film of tetragonal MoSi₂(001) on tetragonal WO₃(001)
functional: ML-r2SCAN+rVV10 with HSE06 band edges
remark: this method failed a lab check
n-type Schottky barrier: -0.74 eV

RbHf4O7N (space group C2/c)
functional: ML-DFT-r2SCAN
shear modulus: 37.7 GPa